Learned estimates of DFT results for real and hypothetical materials

ML-DFT (r2SCAN) gives a neutral Sn vacancy in La2Au3In4Sn (P-4m2) (Sn-rich) an energy of formation with atoms fixed at their unrelaxed positions of 1.0 eV.
ML-DFT (r2SCAN) gives a neutral vacant Ru site (Va_Ru) in orthorhombic barium ruthenium trioxide (C222_1) (Ru-rich regime) an energy of formation with atoms fixed at their unrelaxed positions of 4.0 eV.
ML-DFT (r2SCAN) predicts that a neutral vacant Nb site (Va_Nb) in monoclinic Nb2N3O12 (C2/c) (Nb-rich regime) has an energy of formation with atoms fixed at their unrelaxed positions of 19 eV.
ML-DFT (r2SCAN) predicts that a neutral vacant Sc site (Va_Sc) in monoclinic Sc6CO5 (C2/m) (Sc-rich regime) has an energy of formation with atoms fixed at their unrelaxed positions of 2.4 eV.